Machine-learning estimates, not calculations

Calculations on the Cr2AlC (10-10)/TbZn (100) interface with ML-r2SCAN+rVV10 yield a work of separation of 2.87 J/m².
With ML-r2SCAN+rVV10, we obtain for the In (101)/RuO2 (100) interface a work of separation of 1.68 J/m².
Calculations on the cubic TaN (100)/MgTa2O6 (100) interface with ML-r2SCAN+rVV10 (remark: this method failed a lab check: work of separation) yield a work of separation of 2.09 J/m².
With ML-r2SCAN+rVV10, we obtain for Na (110)/orthorhombic perovskite-type LaScO3 (100) (remark: this method failed a lab check: a work of adhesion's change between two substrates) a work of separation of 0.68 J/m².
Calculations on the ZrSi2 (021)/TaO2 (100) interface with ML-r2SCAN+rVV10 yield a work of separation of 1.4 J/m².
Calculations on Ba (110)/monazite-type LaPO4 (001) with ML-r2SCAN+rVV10 (remark: this method failed a lab check: a work of adhesion's change between two substrates) yield a work of separation of 0.84 J/m².
Calculations on the CrB (021)/Pb (100) interface with ML-r2SCAN+rVV10 yield a work of separation of 2.58 J/m².
With ML-r2SCAN+rVV10, we obtain for the Co2Si (101)/VIr3 (110) interface a work of separation of 5.36 J/m².
With ML-r2SCAN+rVV10, we obtain for the Co2MnAl (100)/Ba3In2O6 (001) interface (remark: this method failed a lab check: work of separation) a work of separation of 1.65 J/m².
With ML-r2SCAN+rVV10, we obtain for the TaSi2 (10-10)/Cu3NbS4 (110) interface (remark: this method failed a lab check: work of separation) a work of separation of 1.76 J/m².
Calculations on P4/mcc NbTe4(111) on P63/mmc Lu(0001) with ML-r2SCAN+rVV10 yield a work of separation of 2.61 J/m².
With ML-r2SCAN+rVV10, we obtain for the TiIr3 (100)/YScO3 (100) interface (remark: this method failed a lab check: work of separation) a work of separation of 2.25 J/m².
Calculations on the Ir2P (100)/C-type Pr2O3 (100) interface with ML-r2SCAN+rVV10 (remark: this method failed a lab check: work of separation) yield a work of separation of 2.02 J/m².
Calculations on the SrMg (100)/TaAs2 (20-1) interface with ML-r2SCAN+rVV10 yield a work of separation of 2.15 J/m².
Calculations on R-3m RbTmO2(10-14) on Cmcm BaPdS2(110) with ML-r2SCAN+rVV10 yield a work of separation of 0.57 J/m².
With ML-r2SCAN+rVV10, we obtain for the ZrRu (100)/RbLuS2 (10-11) interface (remark: this method failed a lab check: work of separation) a work of separation of 1.35 J/m².
With ML-r2SCAN+rVV10, we obtain for the Bi (01-12)/Sr3P2O8 (0001) interface (remark: this method failed a lab check: work of separation) a work of separation of 0.28 J/m².
With ML-r2SCAN+rVV10, we obtain for the tetragonal ZrO2 (100)/AlAsO4 (10-12) interface a work of separation of 1.59 J/m².
Calculations on the Zr2Si (211)/PdCu3 (110) interface with ML-r2SCAN+rVV10 yield a work of separation of 3.59 J/m².
With ML-r2SCAN+rVV10, we obtain for the Co2Si (001)/Cu2GeTe3 (121) interface a work of separation of 2.36 J/m².
With ML-r2SCAN+rVV10, we obtain for P4/mmm TiAlN2(001) [rock salt (100)] on Pm-3m NdCd(100) a work of separation of 1.67 J/m².
Calculations on the TaC (100)/NbRuSb (110) interface with ML-r2SCAN+rVV10 (remark: this method failed a lab check: work of separation) yield a work of separation of 2.18 J/m².
Calculations on the Na (110)/La2O2Te (101) interface with ML-r2SCAN+rVV10 (remark: this method failed a lab check: work of separation) yield a work of separation of 0.51 J/m².
With ML-r2SCAN+rVV10, we obtain for the CaO2 (001)/Na2PtO2 (001) interface a work of separation of 0.88 J/m².
Calculations on the V3Ge (110)/TaGe2 (10-10) interface with ML-r2SCAN+rVV10 yield a work of separation of 5.04 J/m².
Calculations on the Ti2GaN (0001)/Nb5N6 (0001) interface with ML-r2SCAN+rVV10 yield a work of separation of 2.3 J/m².
Calculations on the TiSi2 (010) [Fddd]/PbF2 (110) interface with ML-r2SCAN+rVV10 (remark: this method failed a lab check: work of separation) yield a work of separation of 0.92 J/m².
With ML-r2SCAN+rVV10, we obtain for Fm-3m Cu(111) on Pnma Pd3B(001) a work of separation of 3.23 J/m².
Calculations on the Ti5Si3 (10-10)/NdZn (110) interface with ML-r2SCAN+rVV10 yield a work of separation of 2.96 J/m².
Calculations on the V3Sb (110)/Ru5Si3 (110) interface with ML-r2SCAN+rVV10 yield a work of separation of 5.93 J/m².
Calculations on the PdHg (101)/InF3 (10-14) interface with ML-r2SCAN+rVV10 (remark: this method failed a lab check: work of separation) yield a work of separation of 0.78 J/m².
With ML-r2SCAN+rVV10, we obtain for the CaZn2P2 (10-11)/Ba3P4 (010) interface a work of separation of 0.68 J/m².